At the ML-r2SCAN meta-GGA level, Al9 B2 La7 Si8 (P-43m, No. 215) shows a resistivity at 300 K of 88 μΩ cm.
According to ML-r2SCAN meta-GGA, BaGd2C7 (Amm2) has a resistivity at 300 K of 41.1 μΩ cm.
At the ML-r2SCAN meta-GGA level, VMo₃ intermetallic (Cmcm, No. 63) shows a resistivity at 300 K of 5.2 μΩ cm.
At the ML-r2SCAN meta-GGA level, Be3Cu4Co4 (Immm) shows a resistivity at 300 K of 9.5 μΩ cm.
At the ML-r2SCAN meta-GGA level, B1 Mg9 Nb3 Pd3 Y1 (Pmmn, No. 59) shows a resistivity at 300 K of 45.2 μΩ cm.
At the ML-PBEsol + SOC level, SnCr₂ intermetallic (I4/mmm, No. 139) shows a resistivity at 300 K of 55 μΩ cm.
According to ML-PBEsol + SOC, ScTa2O6 (P321) has a resistivity at 300 K of 84 μΩ cm.
At the ML-r2SCAN meta-GGA level, Hf₂PbN (hafnium lead nitride) (P6₃/mmc, No. 194) shows a resistivity at 300 K of 20.3 μΩ cm.
According to ML-r2SCAN meta-GGA, Hf₄Zr₃N₄ (hafnium zirconium nitride) (P-3m1, No. 164) has a resistivity at 300 K of 39.2 μΩ cm.
According to ML-r2SCAN meta-GGA, ScRhSn intermetallic (P2/m, No. 10) has a resistivity at 300 K of 47 μΩ cm.
At the ML-r2SCAN meta-GGA level, Ca₃CuC (calcium copper carbide) (Pm-3m, No. 221) shows a resistivity at 300 K of 32.7 μΩ cm.
According to ML-r2SCAN meta-GGA, BaPtGe₃ (barium platinum germanide) (I4mm, No. 107) has a resistivity at 300 K of 21.3 μΩ cm.
According to ML-r2SCAN meta-GGA, Mg4NbBa (I422) has a resistivity at 300 K of 53 μΩ cm.
At the ML-r2SCAN meta-GGA level, Rh5 Si3 Y3 (I4mm, No. 107) shows a resistivity at 300 K of 47 μΩ cm.
According to ML-r2SCAN meta-GGA, La2Y5Al8Sn4 (P4/mbm) has a resistivity at 300 K of 65 μΩ cm.
According to ML-r2SCAN meta-GGA, ScTa₃N₄ (scandium tantalum nitride) (P-3m1, No. 164) has a resistivity at 300 K of 34.6 μΩ cm.
According to ML-r2SCAN meta-GGA, LaGe₂ (lanthanum germanide) (R-3m, No. 166) has a resistivity at 300 K of 48 μΩ cm.
At the ML-GGA-PBEsol level, RhPd₅Pt₆ intermetallic (Immm, No. 71) shows a resistivity at 300 K of 13.8 μΩ cm.
At the ML-GGA-PBEsol level, Al3 Co6 Cu3 Ge10 Mn1 (P-43m, No. 215) shows a resistivity at 300 K of 30.8 μΩ cm.
At the ML-r2SCAN meta-GGA level, F2 Si2 Ta1 (P4/mbm, No. 127) shows a resistivity at 300 K of 41.9 μΩ cm.
According to ML-r2SCAN meta-GGA, Ag6AuIn (Amm2) has a resistivity at 300 K of 5.2 μΩ cm.
According to ML-GGA-PBEsol, Ni₂Zn₃ intermetallic (I4/mmm, No. 139) has a resistivity at 300 K of 5.7 μΩ cm.
According to ML-GGA-PBEsol, V4ZnGa3Ru8 (P-3m1) has a resistivity at 300 K of 29.5 μΩ cm.
According to ML-PBEsol + SOC, TaPd₃ intermetallic (Pmmn, No. 59) has a resistivity at 300 K of 26.3 μΩ cm.
At the ML-r2SCAN meta-GGA level, Nd₃SnN (neodymium tin nitride) (Pm-3m, No. 221) shows a resistivity at 300 K of 36.2 μΩ cm.
According to ML-r2SCAN meta-GGA, Mo₄GaN₂ (molybdenum gallium nitride) (Cmcm, No. 63) has a resistivity at 300 K of 68 μΩ cm.
At the ML-r2SCAN meta-GGA level, HfPd₉Cu₂ intermetallic (P4mm, No. 99) shows a resistivity at 300 K of 15.0 μΩ cm.
At the ML-r2SCAN meta-GGA level, Ge1 La9 Se7 Ti2 (Cmm2, No. 35) shows a resistivity at 300 K of 105 μΩ cm.
According to ML-GGA-PBEsol, L12 Ni₃In has a resistivity at 300 K of 10.7 μΩ cm.
At the ML-r2SCAN meta-GGA level, ordered Hf₀.₅Zr₀.₅Rh (Fm-3m, No. 225) shows a resistivity at 300 K of 31.6 μΩ cm.
According to ML-PBEsol + SOC, C1 N3 Ti4 (Pm-3m, No. 221) has a resistivity at 300 K of 14.6 μΩ cm.
According to ML-r2SCAN meta-GGA, ZrNbCo3 (Cmcm) has a resistivity at 300 K of 60 μΩ cm.